{"formula": "PrOBr (001) with a hexagonal ZnS (10-10) [4H polytype] overlayer", "xc": "ML-r²SCAN+rVV10", "remark": "this method failed a lab check", "work of interfacial separation [J m-2]": 0.27}
{"formula": "Fm-3m VH2(111) on Pnna BiNbO4(010)", "xc": "ML-r²SCAN+rVV10", "remark": "this method failed a lab check", "work of interfacial separation [J m-2]": 0.36}